Learned estimates of DFT results for possibly hypothetical materials (not calculations):

Ti3Mn16V9Ge4 (titanium manganese vanadium germanide) (space group P-6m2, no. 187) | ML-r2SCAN | plasma frequency 1.92 eV
a-FeCoNbB (atomic ratio Fe:Co:Nb:B = 34:29:3:34) | ML-r2SCAN (remark: a learned potential made the glass) | formation energy -0.05 eV/atom
R3m NiS(02-21) on Cm ScAl3N4(010) [wurtzite (11-20)] | ML-r²SCAN+rVV10 with HSE06 band edges (remark: this method failed a lab check) | electron barrier 2.88 eV
SrHfO3/KNbO3 heterojunction, (001) orientation, at the in-plane lattice constant of KTaO3 | an ML model of a dielectric-dependent hybrid with spin–orbit coupling (remark: this method failed a lab check) | electron barrier from the first layer into the second -3.05 eV
Sc2SiBSe (space group P63/mmc) | ML-r2SCAN | bulk modulus 113 GPa
glassy Sc18Y15.6Al6.4O60 | ML-r²SCAN+rVV10 (remark: a learned potential made the glass) | Young's modulus 127 GPa
Bi4CoS7 (bismuth cobalt sulfide) (space group P-4n2, no. 118), T = 300 K | ML-r2SCAN | isotopically pure lattice thermal conductivity 0.96 W/(m K)
Y-Mg-Ga compound Y5MgGa3 (space group P6_3/mcm, no. 193) | ML-r²SCAN, from the Fermi surface | mean plasma frequency 2.03 eV
InAs0.1875P0.8125/InP heterojunction, (001) orientation, at the in-plane lattice constant of In0.8125Al0.1875As | ML-HSE06 with spin–orbit coupling (remark: this method failed a lab check) | hole barrier from the first layer into the second 0.06 eV
NdHf5C9N13 (space group C2/m, no. 12) | ML-HSE06 (remark: 4f levels left out) | estimated band gap 1.59 eV
Sc-Ti-Co-Pd compound Sc4TiCo3Pd6 (space group P31m, no. 157) | ML-r2SCAN | plasma frequency 2.71 eV
KDyS2(10-11) (R-3m)/Rb2PtS2(001) (Immm) heterostructure | ML-r²SCAN+rVV10 with HSE06 band edges (remark: 4f levels left out) | valence offset (film less substrate) -2.05 eV
InAs0.125P0.75Sb0.125/In0.25Al0.5Ga0.25Sb heterojunction, (110) orientation, at the in-plane lattice constant of In0.0625Ga0.9375Sb | ML-HSE06 with spin–orbit coupling (remark: this method failed a lab check) | electron barrier from the first layer into the second 1.12 eV
P6222 NbGe2(0001) on Pnma Ca2GeO4(010), fit 2 | ML-r²SCAN+rVV10 (remark: this method failed a lab check) | work of separation 1.16 J/m²
Er-Co-Ga compound Er4Co3Ga16 (space group P4/mmm, no. 123), Er diffusion via vacancies, path: the easiest | ML-r²SCAN on a learned potential's paths | migration barrier 2.87 eV
interface between Si0.9Al0.1O1.95 and InAs | ML-r²SCAN with hybrid band edges (remark: a learned potential made the glass; this method failed a lab check) | electron barrier 5.11 eV